Machine-learning estimates, not calculations

{"compound": "fluorite-type cobalt disilicide", "system": "V_Co-mediated Sb_Co diffusion", "method": "ML-estimated DFT (r2SCAN)", "migration barrier [eV]": 2.91}
{"compound": "3C-carborundum", "system": "V_Si-mediated O_Si diffusion, charge state 0", "method": "ML-estimated hybrid DFT (HSE06)", "migration barrier [eV]": 7.08}
{"compound": "α-quartz germanium oxide", "system": "Mo interstitial migration, charge state +4", "method": "estimated hybrid DFT (HSE06)", "migration barrier [eV]": 1.26}
{"compound": "rhombohedral lanthanum aluminum oxide", "system": "Ge interstitial migration, charge state +4", "method": "ML-estimated hybrid DFT (HSE06)", "migration barrier [eV]": 1.93}